| Formula | Symmetry | Case | Theory | Remark | Result |
|---|---|---|---|---|---|
| MoTiMg2O6 | C2/m | - | ML-hybrid DFT (HSE06) | - | estimated band-gap energy 1.43 eV |
| CuScCaBa3Te6 | Cmcm | - | ML-hybrid DFT (HSE06) | - | ion-clamped dielectric constant 6.88 |
| amorphous Al47As31Mg22 oxide | - | - | an ML model of a learned potential | - | ρ 3.25 g/cm^3 |
| Sr2BaO3 | P-3m1 | La on the Ba site (La_Ba) | ML-hybrid DFT (HSE06) | further charges may be stable | (+1/0) CTL above the VBM 4.14 eV |
| InAsP (87.5% P)/AlAsSb (12.5% Sb) on InP(001) | - | - | ML-HSE06 + SOC | this method failed a lab check | band offset CBM(AlAs0.875Sb0.125) − CBM(InAs0.125P0.875) 0.42 eV |
| Zn in Pt at 700 K | - | - | ML-DFT (r2SCAN) | - | free energy of grain boundary segregation 0.02 eV |
| Sc2Gd4Ge2Te11 | C2 | (11-1) face | ML-r2SCAN+rVV10 | - | ionization potential 5.14 eV |
| Ta3PtAs4 | Pmmm | - | ML-DFT (r2SCAN) | - | estimated band-gap energy 0.00 eV |
| Ga4PdPt5 | P4/mmm | - | ML-DFT (r2SCAN) | - | plasma energy ħω_p 6.20 eV |
| RuSiS4 | P6422 | - | ML-PBE0 | - | ion-clamped dielectric constant 9.3 |
| P63/mmc AuSn(10-10) on I41/amd TiO2(112) | - | - | ML-r2SCAN+rVV10 with HSE06 band edges | this method failed a lab check | φBn 0.17 eV |
| NiAl(110) on KMgF3(110) (cubic perovskite structure) | - | - | ML-r2SCAN+rVV10 | this method failed a lab check | work of separation (WoS) 0.61 J/m² |